Machine-learning estimates for possibly hypothetical materials

- magnesium indium gallium oxide (MgInGaO4) in P1: ML-HSE06 estimated band gap Eg 3.67 eV
- TaMo3 in P3m1: ML-r²SCAN ρ(300 K) 5.7 μΩ·cm
- a-Y-Si-Al-Ti-O (cation ratio Y:Si:Al:Ti = 44:29:17:10): ML-r2SCAN+rVV10 (remark: a learned potential made the glass) Young's modulus E 104 GPa
- In0.1875Al0.125Ga0.6875As/In0.3125Al0.6875As on AlP0.3125Sb0.6875(001): ML-HSE06 + SOC (remark: this method failed a lab check) hole barrier from In0.1875Al0.125Ga0.6875As into In0.3125Al0.6875As 0.34 eV
- Sr2LaScO5 in P212121: ML-r²SCAN estimated band gap Eg 4.15 eV
- junction between Al0.125Ga0.875As and In0.25Al0.75P, coherently strained to (001)-oriented In0.25Al0.75As: ML-HSE06 + SOC (remark: this method failed a lab check) electron barrier from Al0.125Ga0.875As into In0.25Al0.75P 0.00 eV
- Sr2SiAlO6 in P-1: ML-r²SCAN bulk modulus B 134 GPa
- HgCdTe2(100) [zincblende (110)]/RbSmSe2(10-14) heterointerface: ML-r2SCAN+rVV10 with HSE06 band edges (remark: 4f levels left out) hole barrier from HgCdTe2 into RbSmSe2 0.68 eV
- SrHfTeO6 in P312, neutral O vacancy, O-rich: ML-r²SCAN energy of formation 3.10 eV
- TaAs(001) contact on TiS3(001): ML-r2SCAN+rVV10 with HSE06 band edges (remark: this method failed a lab check) Schottky barrier to the conduction band 0.04 eV
- lutetium hafnium arsenide (LuHf2As3) in R-3m, (01-12)-oriented surface: ML-r²SCAN r²SCAN ΔE_ads(H) -0.62 eV
- PtSe2 monolayer/Zn(10-10) interface: ML-r2SCAN+rVV10 rigid work of separation 0.50 J/m^2
- ScAl2Te3S3 in Cmmm: ML-HSE06 estimated band gap Eg 0.00 eV
- Zr7MoN8 in Fm-3m, neutral N vacancy, N-rich: ML-r2SCAN+rVV10 energy of formation 2.09 eV
- holmium copper phosphide (HoCu4P8) in I4/mmm: ML-r²SCAN modulus of rigidity (G) 54 GPa
- amorphous SiO2/HfO2 interface modified by an oxide layer of 50 at.% Gd and 50 at.% Sr on a cation basis: ML-r²SCAN (remark: a learned potential made the glass; this method failed a lab check; the HfO2 is largely crystalline) change in threshold voltage -0.859 V
- W3Ta/HfO2: ML-r²SCAN (remark: a learned potential made the glass) unrelaxed work of adhesion 3.18 J/m^2
- film of TiAl(101) on B-ended aluminium diboride-type ScB2(11−21): ML-r2SCAN+rVV10 (remark: this method failed a lab check) work of separation W_sep 4.32 J/m^2
- Rh2Ge3Se3 in R-3, (2-1-13)-oriented surface, from the bulk band edges: ML-HSE06 valence band maximum below the vacuum level 4.76 eV
- TaFe2Te3 bilayer: ML-r2SCAN+rVV10 (remark: this method failed a lab check) ideal work of separation 0.340 J/m^2
- a-Se-Ge-Ti (19 at.% Ge and 14 at.% Ti, balance Se): ML-r2SCAN with HSE06's shift (remark: a learned potential made the glass; this method failed a lab check) estimated Tauc band gap 1.60 eV
- Tm2Ge2O7 in C2/m, at 300 K: ML-r²SCAN lattice thermal conductivity κ_pure of isotopically pure material 6.4 W/mK
- amorphous Hf60Mo30Bi10 oxynitride with 29% N: ML-r2SCAN+rVV10 (remark: a learned potential made the glass) formation energy -2.60 eV/atom
- Ge4Sb2Te2S5 in R-3m: ML-r2SCAN+rVV10 estimated band gap Eg 0.30 eV